Machine-learning estimates, not calculations

Task: estimate the estimated HSE06 result for a single As atom replacing Be adjacent to the Sr_Be substitutional defect in wurtzite BeO.
Answer: binding energy of the neutral pair 0.35 eV